Estimated by a model fitted to DFT

Calculations on magnesium-site carbon complexed with nickel in an interstitial position in MgO (space group Fm-3m, cubic) with ML-HSE06 yield an Eb (energy cost of separating the pair) for (C_Mg-Ni_i) (q = -3) from C_Mg (q = -3) + Ni_i (q = 0) of 3.13 eV.
With ML-estimated HSE06, we obtain for gallium-site indium complexed with gallium-site sodium in hexagonal GaN an Eb (energy cost of separating the pair) for (In_Ga-Na_Ga) (q = +1) from In_Ga (q = 0) + Na_Ga (q = +1) of 0.02 eV.
Calculations on P on Ga's site next to Zr on Ga's site in beta-Ga2O3 (space group C2/m) with ML-predicted HSE06 yield an Eb (energy cost of separating the pair) for (P_Ga-Zr_Ga) (q = +3) from P_Ga (q = +2) + Zr_Ga (q = +1) of -0.52 eV.
Calculations on Ti on Ga's site next to interstitial H in zinc-blende GaP (space group F-43m) with ML-predicted HSE06 yield an Eb (energy cost of separating the pair) for neutral pair from neutral constituents of 1.22 eV.
With surrogate HSE06, we obtain for Ag on In's site next to interstitial F in bixbyite In2O3 (space group Ia-3) an Eb (energy cost of separating the pair) for (Ag_In-F_i) (q = +1) from Ag_In (q = +1) + F_i (q = 0) of 0.41 eV.
Calculations on silicon-site phosphorus complexed with hydrogen in an interstitial position in α-quartz SiO2 (space group P3221, trigonal) with ML-predicted HSE06 yield an Eb (energy cost of separating the pair) for (P_Si-H_i) (q = -2) from P_Si (q = -1) + H_i (q = -1) of 0.09 eV.
With estimated HSE06, we obtain for zirconium-site titanium complexed with vanadium in an interstitial position in monoclinic ZrO2 (space group P21/c, monoclinic) an Eb (energy cost of separating the pair) for (Ti_Zr-vanadium_i) (q = +1) from Ti_Zr (q = 0) + vanadium_i (q = +1) of 0.63 eV.
With ML-predicted HSE06, we obtain for Be on Al's site next to Fe on Al's site in α-Al2O3 (space group R-3c) an Eb (energy cost of separating the pair) for Fermi level at the valence band maximum of -0.64 eV.
Calculations on substitutional bismuth complexed with cobalt in an interstitial position in diamond cubic Si (space group Fd-3m, cubic) with ML-estimated HSE06 yield an Eb (energy cost of separating the pair) for (Bi_Si-Co_i) (q = 0) from Bi_Si (q = 0) + Co_i (q = 0) of 0.24 eV.
Calculations on zirconium-site indium complexed with hafnium-site titanium in HfZrO4 (space group Pc, monoclinic) (ordered alloy) with estimated HSE06 yield an Eb (energy cost of separating the pair) for Fermi level at the conduction band minimum of -0.22 eV.
With ML-estimated HSE06, we obtain for silicon-site lanthanum complexed with silicon-site strontium in beta-Si3N4 an Eb (energy cost of separating the pair) for neutral pair from neutral constituents of 1.36 eV.
Calculations on boron-site titanium complexed with a boron monovacancy in zincblende BAs with ML-HSE06 yield an Eb (energy cost of separating the pair) for Fermi level in the middle of the gap of 1.42 eV.
Calculations on Fe on Hf's site next to N on O's site in HfO2 (space group Pca21) with surrogate HSE06 yield an Eb (energy cost of separating the pair) for (Fe_Hf-N_O) (q = +5) from Fe_Hf (q = 0) + N_O (q = +5) of 1.52 eV.
Calculations on Cd on Ge's site next to a vacancy of Ge in zinc-blende SiGe (space group F-43m) (an ordered alloy) with ML-predicted HSE06 yield an Eb (energy cost of separating the pair) for (Cd_Ge-V_Ge) (q = 0) from Cd_Ge (q = 0) + V_Ge (q = 0) of 1.51 eV.
Calculations on substitutional carbon complexed with sodium in an interstitial position in diamond-cubic Ge (space group Fd-3m, cubic) with ML-estimated HSE06 yield an Eb (energy cost of separating the pair) for neutral pair from neutral constituents of -0.13 eV.
With ML-HSE06, we obtain for oxygen-site fluorine complexed with copper in an interstitial position in rhombohedral LaAlO3 (space group R-3c, rhombohedral) an Eb (energy cost of separating the pair) for Fermi level at the valence band maximum of -0.47 eV.
With surrogate HSE06, we obtain for carbon-site molybdenum complexed with manganese in an interstitial position in 4H-SiC (space group P63mc, hexagonal) an Eb (energy cost of separating the pair) for (Mo_C-Mn_i) (q = -1) from Mo_C (q = -1) + Mn_i (q = 0) of 1.29 eV.
With surrogate HSE06, we obtain for a tellurium monovacancy complexed with iron in an interstitial position in cubic ZnTe an Eb (energy cost of separating the pair) for neutral pair from neutral constituents of 0.66 eV.
Calculations on zinc-site silver complexed with zinc-site titanium in zincblende ZnS (space group F-43m, cubic) with surrogate HSE06 yield an Eb (energy cost of separating the pair) for (Ag_Zn-Ti_Zn) (q = -1) from Ag_Zn (q = -1) + Ti_Zn (q = 0) of 0.11 eV.
With surrogate HSE06, we obtain for phosphorus-site chlorine complexed with phosphorus-site chlorine in zincblende InP an Eb (energy cost of separating the pair) for (Cl_P-Cl_P) (q = +4) from Cl_P (q = +2) + Cl_P (q = +2) of -0.96 eV.
Calculations on copper-site silver complexed with copper-site aluminum in Cu2O (space group Pn-3m, cubic) with ML-estimated HSE06 yield an Eb (energy cost of separating the pair) for neutral pair from neutral constituents of 0.11 eV.
With ML-HSE06, we obtain for gallium-site arsenic complexed with gallium-site tantalum in InGaZnO4 (space group P2/m, monoclinic) (ordered alloy) an Eb (energy cost of separating the pair) for neutral pair from neutral constituents of 0.35 eV.
With ML-predicted HSE06, we obtain for B on La's site next to interstitial N in hexagonal La2O3 (space group P-3m1) an Eb (energy cost of separating the pair) for neutral pair from neutral constituents of 0.9 eV.
Calculations on substitutional iron complexed with manganese in an interstitial position in cubic diamond (C) with ML-HSE06 yield an Eb (energy cost of separating the pair) for Fermi level in the middle of the gap of 2.96 eV.